Estimates from a network trained on simulations for real and hypothetical materials (not first-principles results):

[ML-DFT-r2SCAN] HfW2/ZnS(110): interface energy per unit area = 0.54 J m-2
[ML-DFT-r2SCAN] YAu/GaP(110): interface energy per unit area = -0.38 J m-2
[ML-DFT-r2SCAN] TiRe/AlGaAs2(001): interface energy per unit area = 0.52 J m-2
[ML-DFT-r2SCAN] Pt7Cu/Ga2AsSb(001): interface energy per unit area = -0.62 J m-2
[ML-DFT-r2SCAN] ErZn12 on H-terminated diamond(110): interface energy per unit area = 0.17 J m-2
[ML-DFT-r2SCAN] V on c-BN(001): interface energy per unit area = 2.35 J m-2
[ML-DFT-r2SCAN] Er3Si5 on CdTe(001): interface energy per unit area = -0.01 J m-2
[ML-DFT-r2SCAN] Ti2Ga on Ga2AsSb(110): interface energy per unit area = 0.59 J m-2
[ML-DFT-r2SCAN] Ti3Pt/O-terminated diamond(001): interface energy per unit area = -5.40 J m-2
[ML-DFT-r2SCAN] GdB6 on diamond(110): interface energy per unit area = 4.04 J m-2
[ML-DFT-r2SCAN] YZn12/In2AsP(110): interface energy per unit area = 0.61 J m-2
[ML-DFT-r2SCAN] Rh3Te2 on CdTe(110): interface energy per unit area = 0.51 J m-2
[ML-DFT-r2SCAN] RhSi/4H-SiC(0001): interface energy per unit area = 1.74 J m-2
[ML-DFT-r2SCAN] FeGe/InAlAs2(001): interface energy per unit area = 1.51 J m-2
[ML-DFT-r2SCAN] NiSb2/3C-SiC(001): interface energy per unit area = 1.65 J m-2
[ML-DFT-r2SCAN] Er5Ga3 on Ga2AsSb(001): interface energy per unit area = -1.07 J m-2
[ML-DFT-r2SCAN] CaSi/Ga2AsP(001): interface energy per unit area = -0.43 J m-2
[ML-DFT-r2SCAN] Re/CdZnTe2(001): interface energy per unit area = 1.68 J m-2
[ML-DFT-r2SCAN] NbPd3/4H-SiC(000-1): interface energy per unit area = 1.27 J m-2
[ML-DFT-r2SCAN] TiAl/c-BN(110): interface energy per unit area = 2.47 J m-2
[ML-DFT-r2SCAN] HfGa3/AlSb(110): interface energy per unit area = 1.05 J m-2
[ML-DFT-r2SCAN] V3Si/F-terminated diamond(001): interface energy per unit area = -1.51 J m-2
[ML-DFT-r2SCAN] TiAl3/ZnTe(001): interface energy per unit area = 1.04 J m-2
[ML-DFT-r2SCAN] Lu3Si5 on ZnSe(110): interface energy per unit area = -0.43 J m-2